ZnInGaS$_4$ is characterized by an ML-estimated bulk modulus K of 51 GPa.

Cs$_3$Sn$_{0.02}$Hf$_{1.98}$P$_5$O$_{18}$ is characterized by an ML-estimated band gap of 6.39 electronvolts.